{"compound": "La2IrSb2", "space_group": "C2/m", "method": "ML-DFT (r2SCAN)", "mass density [g/cm3]": 8.39}